Estimated by a model fitted to DFT

## Mo(110) on PdCoO2(01−12) (delafossite structure)
surrogate r2SCAN+rVV10 results
remark: this method has passed no lab check, and failed one on pairs that react
W<sub>sep</sub>: 3.6 J m⁻²

## Pnnm RuAs2(010) on Fm-3m MgO(100)
surrogate r2SCAN+rVV10 results
W<sub>sep</sub>: 0.5 J m⁻²

## cubic indium phosphide (110) covered by cubic copper(I) bromide (110)
surrogate r2SCAN+rVV10 results
W<sub>sep</sub>: 1 J m⁻²

## Co(0001) on TiSi-ended Ti5Si3(0001) (Mn5Si3 structure)
surrogate r2SCAN+rVV10 results
remark: this method has passed no lab check, and failed one on pairs that react
W<sub>sep</sub>: 4.1 J m⁻²

## rhombohedral neodymium aluminate (10-14) covered by cubic cadmium selenide (110)
surrogate r2SCAN+rVV10 results
W<sub>sep</sub>: 0.7 J m⁻²

## cubic lithium sulfide (110) covered by cubic nickel monoaluminide (110)
surrogate r2SCAN+rVV10 results
remark: this method failed a lab check: work of separation
W<sub>sep</sub>: 0.9 J m⁻²

## F-43m AlSb(100) on F-43m LiAlGe(110)
surrogate r2SCAN+rVV10 results
W<sub>sep</sub>: 1 J m⁻²

## monoclinic LiTa<sub>3</sub>O<sub>8</sub>(110) covered by cubic LuMg(110)
surrogate r2SCAN+rVV10 results
remark: this method failed a lab check: work of separation
W<sub>sep</sub>: 2.4 J m⁻²

## orthorhombic silver metagermanate (001) covered by tetragonal zinc fluoride (110)
surrogate r2SCAN+rVV10 results
W<sub>sep</sub>: 1.2 J m⁻²

## cubic holmium monotelluride (100) covered by hexagonal ruthenium(0001)
surrogate r2SCAN+rVV10 results
W<sub>sep</sub>: 2.5 J m⁻²

## trigonal silica(01-11) covered by tetragonal titanium trialuminide (101)
surrogate r2SCAN+rVV10 results
remark: this method failed a lab check: work of separation
W<sub>sep</sub>: 2.1 J m⁻²

## orthorhombic hafnium digermanide (001) covered by hexagonal YGa<sub>2</sub>(0001)
surrogate r2SCAN+rVV10 results
W<sub>sep</sub>: 2.4 J m⁻²